Output of a DFT surrogate

We ran ML-r²SCAN with HSE06 band edges on an O dopant on a F site in Au2 F8 Mg1 [No. 14] (remark: further charges may be stable) and found that its ε(-/0) − E_v is 3.70 eV.